Mn8Sr23ScO32 (P4/mmm)
functional: ML-DFT-r2SCAN
E_form: -2.75 eV/atom

Pd₄SiSb (Pnma)
functional: ML-DFT-r2SCAN
E_form: -0.54 eV/atom